Predictions of a model fitted to DFT for real and hypothetical materials (not calculations)

amorphous 92.2SiO2–3.6Li2O–4.1TiO2 (mol%)
functional: ML-r2SCAN with HSE06's shift
remark: a learned potential made the glass; this method failed a lab check
estimated Tauc-plot optical bandgap: 5.13 eV

amorphous Si61Nb39 oxynitride with 13% N
functional: ML-r2SCAN with HSE06's shift
remark: a learned potential made the glass; this method failed a lab check
estimated Tauc-plot optical bandgap: 3.96 eV

amorphous Sb3Te67Si30
functional: ML-r2SCAN with HSE06's shift
remark: a learned potential made the glass; this method failed a lab check
estimated Tauc-plot optical bandgap: 1.01 eV

amorphous 79.5HfO2–13.9B2O3–6.6P2O5 (mol%)
functional: ML-r2SCAN with HSE06's shift
remark: a learned potential made the glass; this method failed a lab check
estimated Tauc-plot optical bandgap: 5.77 eV

a-Si0.65Sr0.35O0.86N0.527
functional: ML-r2SCAN with HSE06's shift
remark: a learned potential made the glass; this method failed a lab check
estimated Tauc-plot optical bandgap: 4.89 eV

amorphous 31SiO2–29TiO2–29ZrO2–11SrO (mol%)
functional: ML-r2SCAN with HSE06's shift
remark: a learned potential made the glass; this method failed a lab check
estimated Tauc-plot optical bandgap: 4.52 eV

amorphous Y81Ta19 oxide
functional: ML-r2SCAN with HSE06's shift
remark: a learned potential made the glass; this method failed a lab check
estimated Tauc-plot optical bandgap: 5.11 eV

amorphous Si50B35Na15 oxide
functional: ML-r2SCAN with HSE06's shift
remark: a learned potential made the glass; this method failed a lab check
estimated Tauc-plot optical bandgap: 7.24 eV

amorphous La81Ti16Hf3 oxide
functional: ML-r2SCAN with HSE06's shift
remark: a learned potential made the glass; this method failed a lab check
estimated Tauc-plot optical bandgap: 4.69 eV

a-Sb22P16Se62
functional: ML-r2SCAN with HSE06's shift
remark: a learned potential made the glass; this method failed a lab check
estimated Tauc-plot optical bandgap: 1.48 eV

amorphous 70.3SiO2–21.6CaO–8.1Al2O3 (mol%)
functional: ML-r2SCAN with HSE06's shift
remark: a learned potential made the glass; this method failed a lab check
estimated Tauc-plot optical bandgap: 6.76 eV

a-Zr0.43Y0.29Ti0.17Si0.11O1.372N0.322
functional: ML-r2SCAN with HSE06's shift
remark: a learned potential made the glass; this method failed a lab check
estimated Tauc-plot optical bandgap: 3.66 eV

amorphous Zr65Hf25Sb10 oxide
functional: ML-r2SCAN with HSE06's shift
remark: a learned potential made the glass; this method failed a lab check
estimated Tauc-plot optical bandgap: 4.84 eV

amorphous 83.9TiO2–12.4GeO2–3.6Al2O3 (mol%)
functional: ML-r2SCAN with HSE06's shift
remark: a learned potential made the glass; this method failed a lab check
estimated Tauc-plot optical bandgap: 4.08 eV

a-Si0.91Ca0.09O0.409N1.001
functional: ML-r2SCAN with HSE06's shift
remark: a learned potential made the glass; this method failed a lab check
estimated Tauc-plot optical bandgap: 4.82 eV

a-Ge28Sb22Bi42Se8
functional: ML-r2SCAN with HSE06's shift
remark: a learned potential made the glass; this method failed a lab check
estimated Tauc-plot optical bandgap: 0.39 eV

amorphous 38.9Y2O3–38.9ZrO2–22.2HfO2 (mol%)
functional: ML-r2SCAN with HSE06's shift
remark: a learned potential made the glass; this method failed a lab check
estimated Tauc-plot optical bandgap: 5.31 eV

amorphous 76HfO2–24ZnO (mol%)
functional: ML-r2SCAN with HSE06's shift
remark: a learned potential made the glass; this method failed a lab check
estimated Tauc-plot optical bandgap: 5.16 eV

a-Si7Te72Se21
functional: ML-r2SCAN with HSE06's shift
remark: a learned potential made the glass; this method failed a lab check
estimated Tauc-plot optical bandgap: 0.66 eV

a-Y0.49Si0.38Ti0.13O0.841N0.609
functional: ML-r2SCAN with HSE06's shift
remark: a learned potential made the glass; this method failed a lab check
estimated Tauc-plot optical bandgap: 3.53 eV

a-Sb27As6Se67
functional: ML-r2SCAN with HSE06's shift
remark: a learned potential made the glass; this method failed a lab check
estimated Tauc-plot optical bandgap: 1.27 eV

amorphous 67.8HfO2–17Al2O3–15.2TiO2 (mol%)
functional: ML-r2SCAN with HSE06's shift
remark: a learned potential made the glass; this method failed a lab check
estimated Tauc-plot optical bandgap: 4.31 eV

a-Ge6S53Te33As8
functional: ML-r2SCAN with HSE06's shift
remark: a learned potential made the glass; this method failed a lab check
estimated Tauc-plot optical bandgap: 1.01 eV

Mg44Sb20Hf36 metallic glass
functional: ML-r2SCAN with HSE06's shift
remark: a learned potential made the glass; this method failed a lab check
estimated Tauc-plot optical bandgap: 2.26 eV

amorphous La58Ni42 oxide
functional: ML-r2SCAN with HSE06's shift
remark: a learned potential made the glass; this method failed a lab check
estimated Tauc-plot optical bandgap: 4.09 eV

amorphous 82HfO2–18BaO (mol%)
functional: ML-r2SCAN with HSE06's shift
remark: a learned potential made the glass; this method failed a lab check
estimated Tauc-plot optical bandgap: 5.52 eV

amorphous 73.9ZrO2–8.7Lu2O3–10.9HfO2–6.5TiO2 (mol%)
functional: ML-r2SCAN with HSE06's shift
remark: a learned potential made the glass; this method failed a lab check
estimated Tauc-plot optical bandgap: 4.69 eV

amorphous Sn51Ti36Zr13 oxide
functional: ML-r2SCAN with HSE06's shift
remark: a learned potential made the glass; this method failed a lab check
estimated Tauc-plot optical bandgap: 3.75 eV

amorphous Hf66Sr19La15 oxide
functional: ML-r2SCAN with HSE06's shift
remark: a learned potential made the glass; this method failed a lab check
estimated Tauc-plot optical bandgap: 5.51 eV

amorphous Ge25Sb11Se64
functional: ML-r2SCAN with HSE06's shift
remark: a learned potential made the glass; this method failed a lab check
estimated Tauc-plot optical bandgap: 1.61 eV

a-Hf22Se78
functional: ML-r2SCAN with HSE06's shift
remark: a learned potential made the glass; this method failed a lab check
estimated Tauc-plot optical bandgap: 1.74 eV

amorphous 63.6ZrO2–21.5TeO2–12.3TiO2–2.6Nb2O5 (mol%)
functional: ML-r2SCAN with HSE06's shift
remark: a learned potential made the glass; this method failed a lab check
estimated Tauc-plot optical bandgap: 4.06 eV